Estimates, from a fitted model

# ML-estimated heat of formation [eV per atom]; ML-estimated Debye temperature Θ_D [kelvins]
Os3Pd is 0.07, 420
PPd5 is -0.35, 260
CsErO2 is -3.0, 300
ClH2Tb is -1.3, 300
P2Y is -1.2, 410
BiBr7Sr2 is -1.7, 140
P2Te is -0.05, 240
Na2PtO4 is -1.2, 340
Br2Ca7H12 is -0.9, 450
FeO8RbS2 is -1.8, 360
W4F4.6O0.48 is -1.5, 240
Cs3ReB10O20 is -2.5, 320
CeSe3Sr is -2.1, 220
cubic Ta3.55Sb0.45 (No. 223) is -0.13, 250
Cl2NiO8 is -0.33, 340
Ba2O7Ta2 is -3.3, 350